Surrogate-model predictions.

We ran ML-r²SCAN on Ba1 Co1 Cr1 P2 (No. 119) and found that its lowest-energy plasmon is 13.4 eV.
We ran ML-r²SCAN on Ir3 Rh1 Sc4 (No. 139) and found that its lowest-energy plasmon is 12.0 eV.
We ran ML-r²SCAN on Au1 Nb12 Sn3 (No. 47) and found that its lowest-energy plasmon is 19.3 eV.
We ran ML-r²SCAN on Ti2Sn3Si (Pmma) and found that its lowest-energy plasmon is 16.2 eV.
When Au3 Ba2 Sn4 Ti1 (No. 115) is calculated with ML-r²SCAN, the lowest-energy plasmon is 11.5 eV.
We ran ML-r²SCAN on Y3Zn4In2 (R-3m) and found that its lowest-energy plasmon is 12.9 eV.
We ran ML-r²SCAN+rVV10 on Ag1 Sb1 Sn2 (No. 166) and found that its lowest-energy plasmon is 13.1 eV.
When Ba3 Sc1 Te4 (No. 123) is calculated with ML-r²SCAN, the lowest-energy plasmon is 2.0 eV.
We ran ML-r²SCAN on Bi3 Si1 Y1 (No. 99) and found that its lowest-energy plasmon is 14.5 eV.
We ran ML-r²SCAN on Nb2 Pd1 Sr1 (No. 123) and found that its lowest-energy plasmon is 11.0 eV.
When CoCr3Te6 (P-31c) is calculated with ML-r²SCAN, the lowest-energy plasmon is 18.7 eV.
We ran ML-r²SCAN on Sc15Ag10Pt3F2 (P3) and found that its lowest-energy plasmon is 11.5 eV.